Surrogate-model predictions for real and hypothetical materials.

When a Fr₄Cs₂Pd₃F₁₂(001) slab (P2) (from the bulk band edges) is calculated with ML-r2SCAN+rVV10, the ionization potential is 4.39 eV.
When Ga35AsSe36 (P3m1) is calculated with ML-HSE06+D3, the estimated band gap is 1.67 eV.
When BeCo on InAs(001) is calculated with ML-r2SCAN with HSE06 band edges (remark: this method failed a lab check), the electron barrier is -0.40 eV.
We ran ML-r2SCAN+rVV10 on Ga₂₁Ge₁₀Te₆₉ glass (remark: a learned potential made the glass) and found that its Young's modulus is 23.6 GPa.
We ran ML-r2SCAN, without spin-orbit coupling, over all directions on SiZr2N4 (Pnma) and found that its electron effective mass is 0.82 m_e.
We ran ML-r2SCAN with HSE06 band edges on ZrNi on AlGaAs₂(110) (remark: this method failed a lab check) and found that its electron barrier is 0.73 eV.
When 89HfO₂·11SnO₂ glass is calculated with ML-r2SCAN+rVV10 (remark: a learned potential made the glass), the Young's modulus is 148 GPa.
We ran ML-r²SCAN on a dilute Mo solute in Rh (Im-3m) and found that its heat of solution from its element is -1.02 eV.
We ran ML-r²SCAN on Sc₅Ag (Cm) and found that its plasma frequency is 1.88 eV.
We ran ML-r²SCAN on Ca₂BeO₃ (Cmc2₁) and found that its estimated band gap is 4.61 eV.
We ran ML-r2SCAN+rVV10 on a CsZnH₂(201) slab (P4/mbm) and found that its surface energy is 0.23 J/m2.
We ran ML-r²SCAN on a RuAu₃P₃(012) slab (P2₁) and found that its work function is 5.18 eV.